Predictions of a model fitted to DFT for real and hypothetical materials (not first-principles results):

[ML-r²SCAN+rVV10 with HSE06 band edges] tetragonal ZrAl3(001)/rhombohedral LaAlO3(11-20) contact (remark: this method failed a lab check): E_c − E_F at the interface = 0.97 eV